Predictions of a model fitted to DFT for possibly hypothetical materials (not simulated directly).

Calculations on Ag<sub>4</sub>K<sub>2</sub>Se<sub>3</sub> (C2/m, monoclinic) with ML-r²SCAN yield a shear elastic modulus of 12.6 GPa.